# Surrogate-model predictions (not first-principles results)

We ran ML-DFT-r2SCAN on orthorhombic VCuZn (space group Pnma) and found that its ρλ product along the least favorable axis is 28.8 ×10⁻¹⁶ Ω m².
We ran ML-DFT-r2SCAN on tetragonal Co$_2$Ge (space group I4/mmm) and found that its ρλ product along the least favorable axis is 11.3 ×10⁻¹⁶ Ω m².
We ran ML-DFT-r2SCAN on orthorhombic CaCrN$_3$ (space group Cmcm) and found that its ρλ product along the least favorable axis is 192 ×10⁻¹⁶ Ω m².
When monoclinic CaPd$_2$Si$_3$ (space group C2/m) is calculated with ML-DFT-r2SCAN, the ρλ product along the least favorable axis is 46.7 ×10⁻¹⁶ Ω m².
We ran ML-DFT-r2SCAN on monoclinic Ta$_4$SeS (space group P2/m) and found that its ρλ product along the least favorable axis is 35.2 ×10⁻¹⁶ Ω m².
We ran ML-DFT-r2SCAN on orthorhombic La$_2$CuMn (space group Pmc2$_1$) and found that its ρλ product along the least favorable axis is 44.0 ×10⁻¹⁶ Ω m².
We ran ML-DFT-r2SCAN on tetragonal Y$_4$MgGaSi$_2$ (space group I4/mcm) and found that its ρλ product along the least favorable axis is 47.9 ×10⁻¹⁶ Ω m².
When tetragonal Ca$_3$La$_2$CuGe$_3$Pt$_4$ (space group I4mm) is calculated with ML-DFT-r2SCAN, the ρλ product along the least favorable axis is 60 ×10⁻¹⁶ Ω m².